Surrogate-model predictions

1. hexagonal Pt$_2$Si$_3$(0001)/cubic AlP(111)A stack: surrogate r2SCAN+rVV10 (remark: this method failed a lab check: work of separation) interfacial work of separation 2.09 J m⁻²
2. NaCl-type ThP(100)/orthorhombic BaCu$_2$S$_2$(100) stack: surrogate r2SCAN+rVV10 (remark: this method failed a lab check: work of separation) interfacial work of separation 1.83 J m⁻²
3. Fe2P-type Pd$_2$Si(0001)/orthorhombic AlInN$_2$(010) [wurtzite (10-10)] stack: surrogate r2SCAN+rVV10 (remark: this method failed a lab check: work of separation) interfacial work of separation 2.73 J m⁻²
4. MgCu2-type YPt$_2$(110)/tetragonal HgCdTe$_2$(100) [zincblende (110)] stack: surrogate r2SCAN+rVV10 (remark: this method failed a lab check: work of separation) interfacial work of separation 1.76 J m⁻²
5. tetragonal SrGa$_4$(101)/orthorhombic CuSe$_2$(010) stack: surrogate r2SCAN+rVV10 interfacial work of separation 1.66 J m⁻²
6. rhombohedral MgTiO$_3$(01-12)/t-HfO$_2$(100) stack: surrogate r2SCAN+rVV10 interfacial work of separation 2.07 J m⁻²
7. hexagonal MoP(10-10)/rutile-type IrO$_2$(100) stack: surrogate r2SCAN+rVV10 interfacial work of separation 2.72 J m⁻²
8. cubic Nb$_3$Sn(100)/tetragonal Zr$_2$Si(101) stack: surrogate r2SCAN+rVV10 interfacial work of separation 3.75 J m⁻²
9. Rh(111)/PbO(001): surrogate r2SCAN+rVV10 (remark: this method failed a lab check: a work of adhesion's change between two substrates) interfacial work of separation 1.26 J m⁻²
10. Zr(0001)/Ta-terminated tungsten carbide-type TaN(10−11): surrogate r2SCAN+rVV10 (remark: this method has passed no lab check, and failed one on pairs that react) interfacial work of separation 4.33 J m⁻²
11. hexagonal Co(0001)/α-Ga(111) stack: surrogate r2SCAN+rVV10 interfacial work of separation 3.16 J m⁻²
12. tetragonal InBi(001)/monoclinic Nb$_2$Se$_3$(10-1) stack: surrogate r2SCAN+rVV10 interfacial work of separation 0.4 J m⁻²
13. orthorhombic Y$_4$C$_5$(100)/hexagonal CrSb(10-10) stack: surrogate r2SCAN+rVV10 interfacial work of separation 1.24 J m⁻²
14. rhombohedral RbSmO$_2$(0001)/rhombohedral SrNiF$_6$(11-20) stack: surrogate r2SCAN+rVV10 interfacial work of separation 1.25 J m⁻²
15. face-centered cubic Pt(111)/hexagonal LaGa$_2$(10-12) stack: surrogate r2SCAN+rVV10 interfacial work of separation 3.61 J m⁻²
16. rutile-type IrO$_2$(100)/orthorhombic P(010) stack: surrogate r2SCAN+rVV10 (remark: this method failed a lab check: work of separation) interfacial work of separation 2.73 J m⁻²
17. body-centered cubic Mo(111)/tetragonal MoSi$_2$(110) stack: surrogate r2SCAN+rVV10 interfacial work of separation 4.36 J m⁻²
18. monoclinic Nb$_6$C$_5$(021)/hexagonal NbAu$_2$(11-20) stack: surrogate r2SCAN+rVV10 interfacial work of separation 3.22 J m⁻²
19. L12 Ni$_3$Si(110)/C49 ZrSi$_2$(021) stack: surrogate r2SCAN+rVV10 interfacial work of separation 4.3 J m⁻²
20. tetragonal TeO$_2$(101)/trigonal SrMg$_2$Sb$_2$(10-11) stack: surrogate r2SCAN+rVV10 interfacial work of separation 0.92 J m⁻²
21. cubic TmAu(100)/TiSi$_2$(111) (Fddd) stack: surrogate r2SCAN+rVV10 interfacial work of separation 2.95 J m⁻²
22. cubic PbS(111)/rhombohedral KNdS$_2$(10-11) stack: surrogate r2SCAN+rVV10 interfacial work of separation 0.53 J m⁻²
23. P63/m Ti3Se4(10-10) on Pm-3m TbZn(110): surrogate r2SCAN+rVV10 interfacial work of separation 2.01 J m⁻²
24. cubic RuTe$_2$(111)/trigonal CaMg$_2$Bi$_2$(0001) stack: surrogate r2SCAN+rVV10 interfacial work of separation 1.06 J m⁻²
25. cubic ScPt$_3$(100)/hexagonal Zr(0001) stack: surrogate r2SCAN+rVV10 interfacial work of separation 5.64 J m⁻²
26. cubic TbHg(100)/cubic TaC(100) stack: surrogate r2SCAN+rVV10 interfacial work of separation 2.53 J m⁻²
27. Sc(0001)/CaF$_2$(110): surrogate r2SCAN+rVV10 (remark: this method failed a lab check: a work of adhesion's change between two substrates) interfacial work of separation 1.02 J m⁻²
28. Pm-3m HfRu(100) on I4/mmm Pt2Si(100): surrogate r2SCAN+rVV10 interfacial work of separation 4.45 J m⁻²
29. I4/mmm Nd2O2Te(103) on Fm-3m SrF2(110): surrogate r2SCAN+rVV10 interfacial work of separation 0.77 J m⁻²
30. Cu3Au-type VIr$_3$(110)/body-centered cubic W(100) stack: surrogate r2SCAN+rVV10 interfacial work of separation 5.97 J m⁻²
31. I4/mcm Pt3Ge(101) on Pm-3m LuPd(100): surrogate r2SCAN+rVV10 interfacial work of separation 4.41 J m⁻²
32. Pm-3m CoGa(110) on Pnma LaInO3(001): surrogate r2SCAN+rVV10 (remark: this method failed a lab check: work of separation) interfacial work of separation 1.71 J m⁻²